Rough figures, taken from calculations and perturbed at random.

The approximate HSE06 prediction for the ΔE$_m$ for 3D migration of diffusion of the Sc$_\text{Mg}$-V$_\text{Mg}$ complex in rock-salt MgO (-1 charge state) is about 2.93 eV.
With the approximate r2SCAN functional, the ΔE$_m$ for 3D migration for Au migration by the vacancy mechanism in TiN (Fm-3m, rock-salt, on Ti's site, paired with a vacancy of Ti) works out to 4.59 eV.
The value we adopt for the approximate r2SCAN ΔE$_m$ for 3D migration of diffusion of the In$_\text{Mo}$-V$_\text{Mo}$ complex in bcc Mo is about 1.5 eV.
Applied to F migration by the vacancy mechanism in SnO2 (P42/mnm, rutile, on O's site, paired with a vacancy of O, charge +1) (remark: The lowest form has the vacancy as far from the guest as the definition allows, so they may repel, and be kept together only by the definition; In r2SCAN, at the highest saddle, a mostly filled level lies 0.13 eV above the host's conduction edge, so with that method's gap the defect may not hold this charge there), approximate HSE06 gives the ΔE$_m$ for 3D migration as 3.05 eV.
Note that the approximate r2SCAN ΔE$_m$ for 3D migration for diffusion of interstitial antimony in diamond-cubic C (neutral, unpaired electrons: 1) is about 5.73 eV.
Approximate HSE06 ΔE$_m$ for 3D migration for diffusion of the N$_\text{O}$-V$_\text{O}$ complex in corundum Al$_2$O$_3$ (-1 charge state) (remark: At the highest saddle the closed shell isn't the lowest electronic state): about 5.3 eV.
Next is Ag migration by the interstitial mechanism in BN (P63/mmc, hexagonal, charge +1), where approximate HSE06 puts the migration energy in the (0 0 1) plane at about 0.41 eV.
For diffusion of interstitial oxygen in diamond-cubic Si (neutral) (remark: At the highest saddle the closed shell isn't the lowest electronic state), we find the approximate r2SCAN ΔE$_m$ for 3D migration to be 2.8 eV.
In the case of diffusion of interstitial boron in tetragonal ZrO$_2$ (+3 charge state) (remark: With this defect the whole of the smaller supercell can distort from the tetragonal structure, and fall in r2SCAN by 0.2 eV), the migration energy in the (0 0 1) plane from approximate HSE06 is about 0.97 eV.
For a system consisting of diffusion of interstitial sulfur in polar orthorhombic HfO$_2$ (+2 charge state), the approximate r2SCAN energy barrier for migration along [0 0 1] is 1.20 eV.
[approximate r2SCAN] The ΔE$_m$ for 3D migration for diffusion of interstitial sodium in rock-salt MgO (+1 charge state) is about 0.46 eV.
Evaluating the ΔE$_m$ for 3D migration for diffusion of interstitial copper in rock-salt MgO (+1 charge state) with approximate r2SCAN gives about 0.12 eV.
According to approximate HSE06, the ΔE$_m$ for 3D migration for diffusion of interstitial iron in diamond-cubic C (neutral, unpaired electrons: 2) equals 1.0 eV.
The short answer is that the approximate r2SCAN energy barrier for migration along [0 0 1] for Ag migration by the interstitial mechanism in Si3N4 (P63/m, β-phase, charge 0, unpaired electrons: 1) is 0.50 eV.
Our approximate HSE06 estimate of the energy barrier for migration along [0 1 0] for Ge migration by the interstitial mechanism in YF3 (Pnma, orthorhombic, charge 0) is about 0.51 eV.
